Estimated by a model fitted to DFT

We ran estimated HSE06 on a Lu_In-Sn_In pair in bixbyite In₂O₃ and found that its pairing energy (positive if bound) for neutral pair from neutral constituents is 0.01 eV.